Surrogate-model predictions

Calculations on Fm-3m LaMg3(111)/Fm-3m YH2(110) with estimated r2SCAN+rVV10 yield an interfacial work of separation of 1.76 J m-2.